In$_{0.5}$Al$_{0.5}$As$_{0.4375}$Sb$_{0.5625}$/InAs interface on a (001) CdSe$_{0.75}$Te$_{0.25}$ substrate; ML-HSE06 + SOC (remark: this method failed a lab check); valence band offset ΔE$_v$ (positive if lower in InAs) 0.1 eV
Au$_2$As$_3$ [R$\bar{3}$m], (11$\bar{2}$0) slab; ML-DFT-r2SCAN; E$_{ads}$(O) from r2SCAN 0.9 eV
KGaSe2 [C2/c], (001) surface, from the bulk band edges; ML-DFT-HSE06; VBM depth below vacuum 5.7 eV
F-43m Li2AgSb(110) on Cmce Bi2TeO6(010); ML-r2SCAN+rVV10 with HSE06 band edges; valence band offset ΔE$_v$ (positive if lower in Bi$_2$TeO$_6$) 3.1 eV
amorphous Co87B10Ge3; ML-DFT-r2SCAN (remark: a learned potential made the glass); energy of formation ΔE$_f$ 0.1 eV atom⁻¹
Sb$_2$Te$_3$ [R$\bar{3}$m], Co substituting for Te; ML-DFT-HSE06 (remark: further charges may be stable); (0/−1) charge transition level above the VBM 0.1 eV
GaAs$_{0.4375}$Sb$_{0.5625}$/InP interface on a (001) GaSb substrate; ML-HSE06 + SOC (remark: this method failed a lab check); valence band offset ΔE$_v$ (positive if lower in InP) 0.7 eV
Sn$_8$Ge$_7$MoTe$_{20}$ [Cm]; ML-r2SCAN+rVV10; E$_{form}$ -0.1 eV atom⁻¹
ScZn$_3$Sb$_2$As [P6$_3$mc]; ML-DFT-r2SCAN; orientation-averaged linear expansion coefficient α(300 K) 14 ppm/°C
RbH$_2$PO$_3$S [Cm], absolute temperature 300 K; ML-DFT-r2SCAN; κ$_{lat}$ without phonon-isotope scattering 1.2 W m⁻¹ K⁻¹
K$_2$NaUTe$_4$ [P2/m]; ML-DFT-r2SCAN; average electron effective mass 5 m₀
ZrNi2Ga on GaN(0001); ML-r2SCAN with HSE06 band edges (remark: this method failed a lab check); electron barrier height 0.8 eV
CaAs$_4$ReAu$_2$AlH$_{24}$ [R3m]; ML-DFT-r2SCAN; high-frequency dielectric constant 3.8
Ca$_3$Sc$_2$Ga$_4$O$_{12}$ [C2/c]; ML-r2SCAN+rVV10; κ$_L$ (avg., isotopically pure, 300 K, r2SCAN-BTE) 4 W m⁻¹ K⁻¹
La$_2$Tc$_3$CuGa$_4$ [R$\bar{3}$m]; ML-DFT-r2SCAN; E$_{form}$ -0.4 eV atom⁻¹
Al$_3$Cd electrode on SiO$_2$; ML-DFT-r2SCAN (remark: a learned potential made the glass); work of separation with slabs frozen at the interface geometry 0.6 J m-2
Mg$_3$Ir electrode on HfO$_2$; ML-DFT-r2SCAN (remark: a learned potential made the glass; this method failed a lab check); gate electrode EWF 3.3 eV
Bi2Te3 [R-3m], Ge on Bi's site, in the growth that favours it most; ML-r2SCAN+rVV10 with HSE06 band edges (remark: further charges may be stable); energy of defect formation with the Fermi level at the gap centre 0.2 eV
Ca$_5$Au$_4$P [P4/mmm]; ML-DFT-r2SCAN; predicted E$_{gap}$ 0.0 eV
LiBiF4 [I41/a]; ML-DFT-r2SCAN; κ$_L$ (avg., isotopically pure, 300 K, r2SCAN-BTE) 2.0 W m⁻¹ K⁻¹
loellingite FeAs$_2$(101)/cubic Na$_2$Se(111); ML-r2SCAN+rVV10 (remark: this method failed a lab check); interfacial work of separation 0.5 J m-2
ErMgB$_{13}$H$_{18}$ [Cc], (221) slab; ML-r2SCAN+rVV10 (remark: 4f levels left out); VBM depth below vacuum 5.0 eV
Pd [Fm-3m], dilute Mn solute; ML-DFT-r2SCAN; E$_{sol}$ relative to the pure solute element -1.6 eV
Cs2ZnSiS4 [C2], (130) surface; ML-r2SCAN+rVV10; surface energy per unit area 0.3 J m-2